These calculated values have been blurred a little, so none is exact.

Q: What is the approximate r²SCAN+rVV10 with HSE06 band edges valence offset (film less substrate) for the CaI2(0001)/MgB7(001) heterojunction? A: about -2.09 eV.
For the binding energy (positive if they attract) (La_Hf(-1) + v_O(+1) → La_Hf–v_O(0)) for La substituting for Hf adjacent to an O vacancy defect in monoclinic HfO2, the approximate r²SCAN value is about 0.77 eV.
The approximate HSE binding energy (positive if they attract) (between neutral defects) for N substituting for O adjacent to Sc substituting for Hf in ferroelectric orthorhombic HfO2 is 1.95 eV.
For reference, the approximate HSE metastable transition level above valence band (+2/+1) for C substituting for O adjacent to Ge substituting for Si in alpha-quartz SiO2 (P3_221, no. 154) (remark: C_O–Ge_Si(+2) has rearranged away from the named sites; C_O–Ge_Si can rearrange into a lower defect) is 3.07 eV.
With the approximate HSE functional, the metastable transition level below conduction band (+1/0) for C on O's site next to F on O's site in monoclinic ZrO2 (P21/c) works out to about 1.49 eV.
For the cubic ZnS(110)/K3AuO(110) heterojunction, the valence offset (film less substrate) expected from approximate r²SCAN+rVV10 with HSE06 band edges is about -0.4 eV.
Within the approximate HSE06 + SOC approximation, the electron barrier from the first layer into the second for the InAs0.875Sb0.125/In0.125Ga0.875Sb heterojunction, pseudomorphic on GaSb(001) takes the value 0.6 eV.
The approximate r²SCAN with HSE06 band edges electron barrier for a SrGe contact on ZnO(10-10) (remark: this method failed its lab check) is -0.27 eV.
For reference, the approximate HSE06 + SOC electron barrier from the first layer into the second for the Si/Ge heterojunction, pseudomorphic on Si0.25Ge0.75(001) is 0.9 eV.
In this work, the electron barrier from the lower sheet into the upper for a SiH/Bi2Se3 van der Waals heterostructure at the approximate r²SCAN+rVV10 with HSE06 band edges level is about 3.1 eV.
